- ScZn5Cu9RePd2 [Immm, No. 71]: ML-DFT-PBEsol density 9.6 g/cm3
- CaCo2Rh3 [P6/mmm, No. 191]: ML-DFT-r2SCAN density 8.32 g/cm3
- YMgSn4Ru2 [Cmcm]: ML-DFT-r2SCAN density 7.72 g/cm3
- NaBi4Cu3W8O32 [P-1, No. 2]: ML-DFT-HSE06 density 7.94 g/cm3
- LaPtZn [Pnma, No. 62]: ML-DFT-r2SCAN density 10.3 g/cm3
- NbMnO6 [Pm, No. 6]: ML-r2SCAN+rVV10 density 3.98 g/cm3
- Ni8Te [I4/mmm, No. 139]: ML-DFT-r2SCAN density 9.4 g/cm3
- ZnIr3Al2 [P6/mmm, No. 191]: ML-DFT-r2SCAN density 12.8 g/cm3